However they are worded, all statements below give machine-learned estimates of the named method's results, not calculations or measurements. Some random noise has been added.

This section concerns the N_i–Br_Ge center in zinc-blende SiGe (an ordered alloy), whose binding energy (positive if they attract) (between neutral defects) in surrogate HSE06 is 2.6 eV.
Evaluating the relaxed work of separation for the Mo(110)/ScPO4(100) junction incorporating 5.3e14 Ti atoms per square centimetre (remark: this method failed a lab check: a work of adhesion's change between two substrates) with surrogate r2SCAN+rVV10 gives 1.3 J/m2.
Within the surrogate r2SCAN approximation, the interfacial dopant segregation energy for a single Hf interstitial where Cu meets Ge(110) (remark: an idealized interface) takes the value -2.3 eV.
In the case of Sn(100) on ZrN(001) with a sheet density of 5.7e14 B atoms per cm² where the two meet (remark: not checked against measurements), the work of separation from surrogate r2SCAN is 1.05 J/m2.
The surrogate r2SCAN+rVV10 result for the interfacial work of separation of the Os(0001)/CaF2(111) interface with N at a coverage of 1/4 ML (remark: this method failed a lab check: a work of adhesion's change between two substrates) is 0.5 J/m2.
Note that the surrogate HSE06 stepwise interstitial binding energy for diamond cubic silicon containing the Zn interstitial attached to a monovacancy with two As substituted in its first shell (remark: all defects neutral) is about 4.8 eV.
Note on the Ir(111)-on-tetragonal zirconia-type ZrO2(101) interface carrying H at 2.2 atoms per nm² (remark: this method failed a lab check: a work of adhesion's change between two substrates): interfacial work of separation with surrogate r2SCAN+rVV10 is 1.23 J/m2.
Surrogate HSE06 predicts the binding energy (positive if they attract) (between neutral defects) for the S-Mn pair (S_O–Mn_i) in monoclinic zirconium(IV) oxide to be 0.4 eV.
Q: What is the surrogate r2SCAN relaxed separation energy per unit area for Cu(001) deposited over 4.8 atoms of F per square nanometre on N-terminated tungsten carbide-type TaN(0001) (remark: not checked against measurements)? A: about 0.9 J/m2.
The impurity-modified work of separation that surrogate r2SCAN assigns to the Bi(0001)/ThO2(111) stack with 2.5 atoms/nm² of S between the layers (remark: not checked against measurements) is 0.28 J/m2.
In this work, the relaxed work of separation for Pt(001) deposited over 1.4e15 B atoms per square centimetre on Re-terminated ReB2(0001) (remark: this method has passed no lab check, and failed one on pairs that react) at the surrogate r2SCAN+rVV10 level is about 4.65 J/m2.
For the binding energy (positive if they attract) (between neutral defects) for Ca on Zn's site next to Sc on Zn's site in InGaZnO4 (P2/m, an ordered alloy), the surrogate HSE06 value is 0.5 eV.
Q: What is the surrogate HSE06 pairing energy (neutral pair from neutral constituents, energy cost of separating the pair) for the Ta_i-Sc_i complex in C-type Sc2O3? A: -0.2 eV.
Going by surrogate HSE06, the pair binding energy for neutral pair from neutral constituents (energy released on pairing) for a complex of a Bi-for-Ge substitution and a Se-for-Ge substitution in zinc-blende SiGe (chemically ordered alloy) should be 0.1 eV.
Here the binding energy (energy cost of separating the pair) for neutral defects for the Y–W complex (Y<sub>Si</sub>–W<sub>Si</sub>) in silicon (Si) is given by surrogate HSE06 as about 2.38 eV.
Entry for TiAl(101) on tetragonal zirconia-type HfO2(101) with 3.3 atoms/nm² of Ti between them (remark: this method failed a lab check: a work of adhesion's change between two substrates): surrogate r2SCAN+rVV10 work of separation = about 1.6 J/m2.
Turning to a S–Ag defect pair (S(O)–Ag(i)) in rock salt magnesia, the surrogate HSE06 binding energy of the complex for neutral pair from neutral constituents (positive if bound) amounts to 0.5 eV.
